A fitted model's guesses for materials that may not exist (not calculations):

1. a-Al₀.₆Mg₀.₄O₁.₃–4H-SiC interface: ML-r2SCAN with hybrid band edges (remark: a learned potential made the glass; this method failed a lab check) electron barrier 0.7 eV
2. a-Hf₀.₈Y₀.₂O₁.₉–single-layer WSe₂ interface: ML-r2SCAN with hybrid band edges (remark: a learned potential made the glass; this method failed a lab check) electron barrier 1.8 eV
3. amorphous Dy0.6Ga0.4O1.5 on GaN: ML-r2SCAN with hybrid band edges (remark: a learned potential made the glass; this method failed a lab check; 4f levels left out) electron barrier 1.1 eV
4. a-B₀.₈Ga₀.₂O₁.₅–single-layer WS₂ interface: ML-r2SCAN with hybrid band edges (remark: a learned potential made the glass; this method failed a lab check) electron barrier 2.1 eV
5. a-P₀.₅Si₀.₅O₁.₅N₀.₁₇–InGaAs₂ interface: ML-r2SCAN with hybrid band edges (remark: a learned potential made the glass; this method failed a lab check) electron barrier 4.8 eV
6. a-Hf₀.₉Si₀.₁O₂–GaN interface: ML-r2SCAN with hybrid band edges (remark: a learned potential made the glass; this method failed a lab check) electron barrier 2.1 eV
7. amorphous Ca0.8Ge0.2O1.2 on GaN: ML-r2SCAN with hybrid band edges (remark: a learned potential made the glass; this method failed a lab check) electron barrier 1.2 eV
8. a-Lu₀.₉Ti₀.₁O₀.₉₄N₀.₄–4H-SiC interface: ML-r2SCAN with hybrid band edges (remark: a learned potential made the glass; this method failed a lab check) electron barrier -0.2 eV
9. a-HfTiO₄–SiGe interface: ML-r2SCAN with hybrid band edges (remark: a learned potential made the glass; this method failed a lab check) electron barrier 1.0 eV
10. a-Hf₀.₈Al₀.₂O₁.₃₈N₀.₃₅–InSb interface: ML-r2SCAN with hybrid band edges (remark: a learned potential made the glass; this method failed a lab check) electron barrier 2.9 eV
11. a-Hf₀.₆Al₀.₄Te₀.₇₂N₀.₇₂–4H-SiC interface: ML-r2SCAN with hybrid band edges (remark: a learned potential made the glass; this method failed a lab check) electron barrier 0.2 eV
12. a-Y₀.₆Ga₀.₄O₁.₅–InP interface: ML-r2SCAN with hybrid band edges, after melting in r2SCAN (remark: this method failed a lab check) electron barrier 1.8 eV
13. amorphous Ga0.7Ba0.3O1.35 on GaN: ML-r2SCAN with hybrid band edges (remark: a learned potential made the glass; this method failed a lab check) electron barrier 0.9 eV
14. a-Al₀.₇Be₀.₃O₁.₃₅–GaN interface: ML-r2SCAN with hybrid band edges (remark: a learned potential made the glass; this method failed a lab check) electron barrier 2.7 eV
15. a-Ca₀.₇Hf₀.₃O₁.₃–GaN interface: ML-r2SCAN with hybrid band edges (remark: a learned potential made the glass; this method failed a lab check) electron barrier 1.5 eV
16. a-Ba₂La₂O₅–GaN interface: ML-r2SCAN with hybrid band edges (remark: a learned potential made the glass; this method failed a lab check) electron barrier 1.2 eV
17. a-BO₁.₀₉N₀.₂₇–Ge₇Sn interface: ML-r2SCAN with hybrid band edges (remark: a learned potential made the glass; this method failed a lab check) electron barrier 4.7 eV
18. amorphous Se0.9Ga0.1O1.95 on monolayer MoTe2: ML-r2SCAN with hybrid band edges (remark: a learned potential made the glass; this method failed a lab check) electron barrier 0.5 eV
19. a-Tm₀.₉N₀.₁O₁.₅–GaN interface: ML-r2SCAN with hybrid band edges (remark: a learned potential made the glass; this method failed a lab check; 4f levels left out) electron barrier 1.5 eV
20. a-Hf₀.₈Al₀.₂O₁.₃₈N₀.₃₅–GaN interface: ML-r2SCAN with hybrid band edges (remark: a learned potential made the glass; this method failed a lab check) electron barrier 1.4 eV
21. a-Si₀.₉Al₀.₁O₁.₆₇N₀.₁₉–GaN interface: ML-r2SCAN with hybrid band edges (remark: a learned potential made the glass; this method failed a lab check) electron barrier 3.8 eV
22. a-Ta₀.₉Nd₀.₁O₂.₄–SiGe interface: ML-r2SCAN with hybrid band edges (remark: a learned potential made the glass; this method failed a lab check; 4f levels left out) electron barrier 1.1 eV
23. a-La₀.₈Mg₀.₂O₁.₄–Si interface: ML-r2SCAN with hybrid band edges (remark: a learned potential made the glass; this method failed a lab check) electron barrier 1.8 eV
24. a-La₀.₆Ta₀.₄O₁.₉–SiGe₃ interface: ML-r2SCAN with hybrid band edges (remark: a learned potential made the glass; this method failed a lab check) electron barrier 2.4 eV
25. a-Al₀.₈Si₀.₂O₁.₆–GaN interface: ML-r2SCAN with hybrid band edges (remark: a learned potential made the glass; this method failed a lab check) electron barrier 3.0 eV
26. a-Nb₀.₇Ta₀.₃O₂.₅–GaN interface: ML-r2SCAN with hybrid band edges (remark: a learned potential made the glass; this method failed a lab check) electron barrier 0.8 eV
27. a-La₂O₃–Ge₇Sn interface: ML-r2SCAN with hybrid band edges (remark: a learned potential made the glass; this method failed a lab check) electron barrier 3.1 eV
28. amorphous Ho0.7Si0.3O1.41N0.16 on Si: ML-r2SCAN with hybrid band edges (remark: a learned potential made the glass; this method failed a lab check; 4f levels left out) electron barrier 1.9 eV
29. a-La₀.₇Mg₀.₃O₁.₃₅–SiGe interface: ML-r2SCAN with hybrid band edges (remark: a learned potential made the glass; this method failed a lab check) electron barrier 2.2 eV
30. a-Mg₀.₉Ti₀.₁O₁.₁–Ge interface: ML-r2SCAN with hybrid band edges (remark: a learned potential made the glass; this method failed a lab check) electron barrier 2.6 eV
31. a-Hf₀.₅Si₀.₅O₁.₇₁N₀.₁₉–GaN interface: ML-r2SCAN with hybrid band edges (remark: a learned potential made the glass; this method failed a lab check) electron barrier 2.7 eV
32. a-Ge₀.₆Be₀.₄O₁.₃₇N₀.₁₅–GaN interface: ML-r2SCAN with hybrid band edges (remark: a learned potential made the glass; this method failed a lab check) electron barrier 1.4 eV